Within ML-r²SCAN, Mg3Ti15Mn13Ga3 (space group Ibca) is found to have a saturation magnetic polarisation J_s of 0.336 T.
LiZn2Hg19Te4Pd12 (space group P-4m2) was studied in ML-r²SCAN+rVV10, where its volume-normalized absorption cross section of a small nanosphere in water (700–1350 nm) equals 5.41 μm²/μm³.